{"compound": "Y₄Fe₃CoB₅₆", "space_group": "R3̄m, rhombohedral", "method": "ML-HSE06", "predicted Eg [eV]": 0.0}
{"compound": "gold(111)/Ga-ended Ti₂GaC(0001)", "method": "ML-r2SCAN+rVV10", "remark": "this method failed a lab check", "work of separation (WoS) [J/m²]": 2.5}
{"compound": "CdBeSe₂", "space_group": "P3m1, trigonal", "system": "300 K", "method": "ML-r²SCAN", "lattice thermal conductivity κ_pure of isotopically pure material [W m-1 K-1]": 8}
{"compound": "Cd₃SrS₄", "space_group": "I4̄2m, tetragonal", "system": "Sᵢ migration, path: the easiest", "method": "ML-r2SCAN on a learned potential's paths", "migration energy [eV]": 0.6}
{"compound": "Sn4Se3S5", "space_group": "P3m1", "system": "Se on S's site, in the growth that favours it most", "method": "ML-r2SCAN with HSE06 band edges", "remark": "further charges may be stable", "defect formation energy at mid-gap [eV]": -0.1}
{"compound": "Y2Si2O7", "space_group": "P21/c", "system": "P on O's site, in the growth that favours it most", "method": "ML-r2SCAN with HSE06 band edges", "remark": "further charges may be stable", "defect formation energy at mid-gap [eV]": 3.3}
{"compound": "tetragonal double perovskite Sr₂GaSbO₆", "system": "point defect N_O, at the allowed chemical potentials that minimize its formation energy", "method": "ML-r2SCAN with HSE06 band edges", "remark": "further charges may be stable", "defect formation energy at mid-gap [eV]": 3.4}
{"compound": "ordered Hf₁.₅Ti₁.₅SnN", "space_group": "Pm3̄m, cubic", "system": "(1 0 0) slab", "method": "ML-PBEsol", "work function [eV]": 3.6}
{"compound": "Ba₃HfSe₅", "space_group": "P4/mbm, tetragonal", "method": "ML-rev-vdW-DF2", "predicted Eg [eV]": 0.6}
{"compound": "Ta4MoCr", "space_group": "P4/mmm", "method": "ML-r²SCAN", "intraband plasma frequency [eV]": 6.2}
{"compound": "CuRu₂O₆", "space_group": "P4₂/mnm, tetragonal", "system": "interchange of one Cu atom and one Ru atom, charge: 0", "method": "ML-r²SCAN", "energy required to interchange two atoms on nearby lattice sites [eV]": 0.7}
{"compound": "Rb₂CrF₈", "space_group": "Pnma, orthorhombic", "system": "point defect Fᵢ", "method": "ML-r2SCAN with HSE06 band edges", "remark": "further charges may be stable", "trap level Et − Ev (0/-) [eV]": 2.3}
{"compound": "Ge2Nb2O7", "space_group": "C2/m", "system": "(001) surface, from the bulk band edges", "method": "ML-HSE06", "valence band maximum below the vacuum level [eV]": 6.1}
{"compound": "CuZn₇", "space_group": "P6̄m2, hexagonal", "system": "(202̄1) slab", "method": "ML-r2SCAN+rVV10", "work function [eV]": 4.4}
{"compound": "tellurium in aluminum at 500 K", "method": "ML-r²SCAN", "grain boundary segregation free energy [eV]": -1.1}
{"compound": "Ir₂CuAl₈", "space_group": "Immm, orthorhombic", "method": "ML-r²SCAN", "intraband plasma frequency [eV]": 3.9}